Rough figures, taken from calculations and perturbed at random.

The table lists the approximate r2SCAN pairing energy (Mn_Ga (q = +2) + V_N (q = +1) → (Mn_Ga-V_N) (q = +3), energy cost of separating the pair) for Mn on Ga's site next to a vacancy of N in wurtzite GaN (P63mc) as about -0.5 eV.
Applied to an O-for-C substitution neighboring a Ge-for-Si substitution (O_C–Ge_Si) in 4H-silicon carbide (P6₃mc), approximate HSE06 gives the pairing energy (Fermi energy at the valence band edge, energy cost of separating the pair) as about -0.21 eV.
For Si on Ga's site next to Zn on Ga's site in zinc-blende GaP (F-43m), the pairing energy (Fermi energy at mid-gap, energy cost of separating the pair) expected from approximate HSE06 is 0.4 eV.
The value we adopt for the approximate HSE06 pairing energy (Fermi energy at the conduction band edge, energy cost of separating the pair) of Be on Ga's site next to O on As's site in zinc-blende GaAs (F-43m) (remark: the host may rearrange around Be_Ga–O_As(-2); the host may rearrange around O_As(-1)) is 0.40 eV.
Evaluating the pairing energy (Al_Si (q = -1) + B_Si (q = -1) → (Al_Si-B_Si) (q = -2), energy cost of separating the pair) for a B-for-Si substitution neighboring an Al-for-Si substitution (B_Si–Al_Si) in disilicon dinitride oxide (Cmc2₁) with approximate HSE06 gives about -0.86 eV.
